| Compound | Space group | Theory | Largest harvesting figure [GPa] |
|---|---|---|---|
| Zn₃ScGaO₆ | R3m | ML-r²SCAN | 0.75 |